Surrogate-model predictions

When I4/mmm VNi3(001) on P63mc ZnS(10-10) [4H polytype] is calculated with ML-r²SCAN+rVV10 (remark: this method failed a lab check: work of separation), the work of separation W_sep is 2.01 J/m2.